Estimated by a model fitted to DFT

Task: estimate the estimated r²SCAN+rVV10 result for Pm-3m ThRh3(100) on Cmcm TiSi2(010).
Answer: interfacial work of separation 5.66 J m⁻²

Q: What does estimated r²SCAN+rVV10 give for a film of tetragonal Zr3Ge(100) on fcc Pd(111)?
A: The interfacial work of separation is 4.63 J m⁻².

Q: What does estimated r²SCAN+rVV10 give for a film of orthorhombic AgCuS(001) on rhombohedral RbTmS2(0001)?
A: The interfacial work of separation is 0.62 J m⁻².

Q: What does estimated r²SCAN+rVV10 give for P63/mmc Ti2AlN(0001) on R-3m Bi2Te3(0001) (remark: this method failed a lab check: work of separation)?
A: The interfacial work of separation is 2.47 J m⁻².

Task: estimate the estimated r²SCAN+rVV10 result for P6/mmm LaGa2(10-12) on P63/mmc Os(0001).
Answer: interfacial work of separation 3.25 J m⁻²

Task: estimate the estimated r²SCAN+rVV10 result for a film of C49 ZrSi2(021) on cubic Ir(111).
Answer: interfacial work of separation 4.67 J m⁻²

Q: What does estimated r²SCAN+rVV10 give for RuAl(110) on Sr-ended SrSnO3(010) (orthorhombic perovskite structure) (remark: this method failed a lab check: a work of adhesion's change between two substrates)?
A: The interfacial work of separation is 0.91 J m⁻².

Task: estimate the estimated r²SCAN+rVV10 result for a film of cubic AlP(110) on orthorhombic SrZnO2(101).
Answer: interfacial work of separation 1.31 J m⁻²

Task: estimate the estimated r²SCAN+rVV10 result for a film of hexagonal Hf5Ge3(0001) on α-Ti3SiC2(0001).
Answer: interfacial work of separation 4.2 J m⁻²

Task: estimate the estimated r²SCAN+rVV10 result for a film of fcc Ag(111) on orthorhombic LiB3O5(100) (remark: this method failed a lab check: work of separation).
Answer: interfacial work of separation 0.51 J m⁻²

Task: estimate the estimated r²SCAN+rVV10 result for a film of orthorhombic Ag3Sn(001) on cubic YH2(111).
Answer: interfacial work of separation 1.42 J m⁻²

Task: estimate the estimated r²SCAN+rVV10 result for a film of hexagonal ZrNi3(10-10) on tetragonal La2O2Te(102) (remark: this method failed a lab check: work of separation).
Answer: interfacial work of separation 1.67 J m⁻²

Q: What does estimated r²SCAN+rVV10 give for a film of rhombohedral Ni3C(01-12) on orthorhombic Na2PtO2(001) (remark: this method failed a lab check: work of separation)?
A: The interfacial work of separation is 1.82 J m⁻².

Task: estimate the estimated r²SCAN+rVV10 result for I41/amd Sn(110) on Pnma Sr2Sn(001) (remark: this method failed a lab check: work of separation).
Answer: interfacial work of separation 1.4 J m⁻²

Task: estimate the estimated r²SCAN+rVV10 result for a film of trigonal TiSe2(0001) on hexagonal LaZn5(11-21).
Answer: interfacial work of separation 1.24 J m⁻²

Q: What does estimated r²SCAN+rVV10 give for a film of L12 VRh3(111) on hexagonal Ta5N6(0001)?
A: The interfacial work of separation is 3.33 J m⁻².

Q: What does estimated r²SCAN+rVV10 give for a film of orthorhombic PtSi(011) on MAX-phase Ti2GaN(0001)?
A: The interfacial work of separation is 4.11 J m⁻².

Task: estimate the estimated r²SCAN+rVV10 result for a film of triclinic In4Sn3O12(01-1) on hexagonal Sc2O2S(0001).
Answer: interfacial work of separation 1.97 J m⁻²

Q: What does estimated r²SCAN+rVV10 give for a film of TiSi2(111) [Fddd] on orthorhombic CaAg(010)?
A: The interfacial work of separation is 1.78 J m⁻².

Q: What does estimated r²SCAN+rVV10 give for a film of η′-Cu6Sn5(100) on orthorhombic P2O5(100) (remark: this method failed a lab check: work of separation)?
A: The interfacial work of separation is 0.38 J m⁻².

Q: What does estimated r²SCAN+rVV10 give for a film of rhombohedral SrNiF6(11-20) on cubic CsBr(100)?
A: The interfacial work of separation is 0.38 J m⁻².

Q: What does estimated r²SCAN+rVV10 give for a film of cubic Cu3NbS4(110) on orthorhombic AlGaN2(100) [wurtzite (11-20)]?
A: The interfacial work of separation is 0.95 J m⁻².

Task: estimate the estimated r²SCAN+rVV10 result for a film of cubic Ca(100) on tetragonal MoSi2(001).
Answer: interfacial work of separation 2.12 J m⁻²

Q: What does estimated r²SCAN+rVV10 give for a film of fcc Pt(100) on hexagonal PdTe(10-11)?
A: The interfacial work of separation is 2.6 J m⁻².